Estimates for ideal, clean interfaces

Formula & Functional & Remark & Work of separation [J/m²] \\
\hline
HfB2(0001) [P6/mmm]/SiC2N4(111) [Pn-3m] & estimated r2SCAN+rVV10 & this method failed a lab check: work of separation & 2.44 \\
HoTl(110) [Pm-3m]/Nb3Ge(110) [Pm-3n] & estimated r2SCAN+rVV10 & - & 3.16 \\
RbTmO2(10-14) [R-3m]/Y3TaO7(100) [C2221] & estimated r2SCAN+rVV10 & - & 1.42 \\
HgIn(01-12) [R-3m]/KPrO2(10-14) [R-3m] & estimated r2SCAN+rVV10 & this method failed a lab check: work of separation & 0.65 \\
P6/mmm TaB2(10-11) on R-3m RbNdSe2(10-11) & estimated r2SCAN+rVV10 & this method failed a lab check: work of separation & 0.62 \\
TiAlN2(110) [P4/mmm] [rock salt (100)]/Fe(110) [Im-3m] & estimated r2SCAN+rVV10 & - & 2.44 \\
Cs(110) [Im-3m]/Mg(10-11) [P63/mmc] & estimated r2SCAN+rVV10 & - & 0.5 \\
Ac(111) [Fm-3m]/RuB2(110) [Pmmn] & estimated r2SCAN+rVV10 & - & 2.77 \\